Predictions of a model fitted to DFT for real and hypothetical materials:

According to ML-r2SCAN, Ru₂CoHf₃ in Cm has a plasma frequency ωp of 3.20 eV. At the ML-r²SCAN+rVV10 level, Ca3Ag3Zn8 in Immm shows a K0 of 68 GPa.